Surrogate-model predictions

ML-HSE06 predicts that interstitial Cr next to interstitial H in monoclinic HfO2 (P21/c) has a binding energy (positive if they attract) (Cr_i(+1) + H_i(-1) → Cr_i–H_i(0)) of 1.05 eV. ML-predicted HSE06 predicts that P on Ga's site next to interstitial Ga in wurtzite GaN (P63mc) has a binding energy (positive if they attract) (P_Ga(+2) + Ga_i(+1) → P_Ga–Ga_i(+3)) of 0.25 eV. ML-HSE06 predicts that the Na–Zr complex (Na_In–Zr_In) in cubic diindium trioxide has a binding energy (positive if they attract) (Fermi level at the host's own trapped hole's level) of 0.05 eV. surrogate HSE06 predicts that Mg on Si's site next to interstitial Fe in 4H-SiC (P63mc) has a binding energy (positive if they attract) (Mg_Si(-1) + Fe_i(+1) → Mg_Si–Fe_i(0)) of 2.07 eV. ML-predicted HSE06 gives Ge on Zr's site next to W on Zr's site in monoclinic ZrO2 (P21/c) a binding energy (positive if they attract) (Ge_Zr(0) + W_Zr(+2) → Ge_Zr–W_Zr(+2)) of 0.47 eV.